Surrogate-model predictions

## film of NdB6(111) [Pm-3m] on BaAg2(011) [Imma]
ML-r²SCAN+rVV10 results
separation work: 1.06 J m-2

## film of LiOH(001) [P4/nmm] on PbS(110) [Fm-3m]
ML-r²SCAN+rVV10 results
separation work: 0.37 J m-2